Neural-network predictions (not simulated directly)

| Formula | Space group | Theory | n(0) |
|---|---|---|---|
| Ca₃Nb₄O₁₂F₂ | R-3m | ML-r²SCAN shifted to the HSE06 gap | 2.08 |
| Ag₅NpS₅ | C2/m | ML-r²SCAN shifted to the HSE06 gap | 3.26 |